C16H12N2 [Cm] / ML-DFT-HSE06 / birefringence 0.332
CaSc2O4 [P21/c] / ML-r²SCANh, of the electrons alone, at long wavelengths / birefringence 0.052
Sb12CrO33 [C2] / ML-DFT-HSE06 / birefringence 0.055
K8Cr3WF24 [Fm-3m] / ML-DFT-HSE06 / birefringence 0.000
Na2TeBr6 [Fm-3m] / ML-r²SCAN and r²SCAN+rVV10 / birefringence 0.000
C16H11FO4 [Pc] / ML-PBEsol+U, of the electrons alone, at long wavelengths / birefringence 0.440
Mn2CrCoSb4O14 [Cmcm] / ML-DFT-HSE06 / birefringence 0.078
Cs2TlAsF6 [Fm-3m] / ML-PBE0, of the electrons alone, at long wavelengths / birefringence 0.000
Na2CaH4 [I4/mmm] / ML-DFT-HSE06 / birefringence 0.013
In3AsSe6 [P-1] / ML-DFT-r2SCAN / birefringence 0.387
HgBeSe2 [I-42d] / ML-DFT-HSE06 / birefringence 0.130
Mg2Ta2O7 [Cmcm] / ML-HSE06, of the electrons alone, at long wavelengths / birefringence 0.059
LaY9Sc2Te3O27 [P63] / ML-DFT-HSE06 / birefringence 0.020
KRb7Zn4I16 [Pmm2] / ML-r²SCAN and r²SCAN+rVV10 / birefringence 0.017
YTa3N6 [P21/m] / ML-DFT-r2SCAN / birefringence 0.316
rhombohedral LaWN3 / ML-DFT-HSE06 / birefringence 0.409
Mn2Al6CrCo3O18 [P-1] / ML-r²SCAN+U and HSE06 / birefringence 0.158
CsHSeO4 [P21/c] / ML-DFT-HSE06 / birefringence 0.027
NdO(NO3) [Pcca] / ML-r²SCAN and r²SCAN+rVV10 / birefringence 0.077
NaK2Sb [Fm-3m] / ML-DFT-HSE06 / birefringence 0.004
Ni2W3O8 [P63mc] / ML-r²SCAN, of the electrons alone, at long wavelengths / birefringence 0.519
YGeS4 [P-1] / ML-r²SCAN and r²SCAN+rVV10 / birefringence 0.342
GaPO3 [R-3] / ML-DFT-HSE06 / birefringence 0.051
Hg2WF8 [C2/m] / ML-DFT-HSE06 / birefringence 0.283
BaTh(VO4)2 [C2/c] / ML-DFT-HSE06 / birefringence 0.065
Cs2SrSe2O9 [Cc] / ML-HSE06, of the electrons alone, at long wavelengths / birefringence 0.027
CdIn2S4 [I-4] / ML-DFT-r2SCAN / birefringence 0.015
fluorapatite (Ca5(PO4)3F) / ML-DFT-r2SCAN / birefringence 0.006
CrBi4AsSe4S6 [C2/m] / ML-r²SCAN+rVV10 and PBEsol+U / birefringence 0.772
Ra2TbNbO6 [I4/m] / ML-DFT-HSE06 / birefringence 0.006
Rb2Pd2GeS4 [P2/c] / ML-DFT-HSE06 / birefringence 0.497
ScSBr [Pmmn] / ML-DFT-HSE06 / birefringence 0.391